Learned estimates of DFT results for real and hypothetical materials (not first-principles results):

Calculations on an YGa2/AlGaAs2(001) stack with ML-r2SCAN with HSE06 band edges (remark: this method failed a lab check) yield an electron barrier of 0.69 eV.
With ML-r2SCAN+U, we obtain for the (001) surface of monoclinic Cd2NiCl6 (space group C2/m) an ionization energy of 7.76 eV.
With ML-r2SCAN with HSE06 band edges, we obtain for a ZrMo2/InAs(110) stack (remark: this method failed a lab check) an electron barrier of -0.46 eV.
Calculations on the junction between Sr0.5Pb0.5SnO3 and LaScO3, coherently strained to (001)-oriented LaInO3 with an ML model of a dielectric-dependent hybrid + SOC (remark: this method failed a lab check) yield an electron barrier from the first layer into the second of 2.53 eV.